These calculated values have been blurred a little, so none is exact

approximate r2SCAN run on CaF2, Cr_i with charge +3, fluorite-type, unpaired electrons: 3 finished: migration enthalpy (in all three dimensions) = 2.35 eV
approximate r2SCAN run on 4H-SiC, Cl on interstitial sites [+1] finished: migration enthalpy (within the (0 0 1) plane) = 2.21 eV
approximate HSE06 run on bulk hexagonal BN, Cr atom at an interstitial site, q = 0 (remark: At the highest saddle the closed shell isn't the lowest electronic state; If the spin changes on the way, to 4 unpaired electrons, the barrier in r2SCAN could be as low as 0.35 eV; If the spin changes on the way, to 4 unpaired electrons, the barrier in HSE06 could be as low as 0.19 eV; If the spin changes on the way, to 2 unpaired electrons, the barrier in r2SCAN in the smaller cell could be as low as 1.31 eV) finished: migration barrier (within the (0 0 1) plane) = 2.36 eV
approximate HSE06 run on bulk 2H-MoS2, N_S bound to a nearest-neighbour S vacancy in the +1 charge state (remark: In r2SCAN, at the highest saddle, a mostly empty level lies below the host's valence edge, so the defect may not quite hold this charge there) finished: migration energy (within the (0 0 1) plane) = 3.56 eV